Estimates for ideal, clean interfaces

When ZrMo₂(111) [Fd3̄m]/MnIr(101) [P4/mmm] is calculated with ML-estimated r²SCAN+rVV10, the work of separation W_sep is 4.88 J m-2.

When Sc₃InN(100) [Pm3̄m]/titanium carbide (100) [Fm3̄m] is calculated with ML-estimated r²SCAN+rVV10, the work of separation W_sep is 3.79 J m-2.

We ran ML-estimated r²SCAN+rVV10 on I4/mcm CoSn2(110) on F-43m InSb(111)A (remark: this method failed a lab check: work of separation) and found that its work of separation W_sep is 1.51 J m-2.

When Fm-3m Al(111) on R-3 La4Ti3O12(0001) is calculated with ML-estimated r²SCAN+rVV10 (remark: this method failed a lab check: work of separation), the work of separation W_sep is 1.1 J m-2.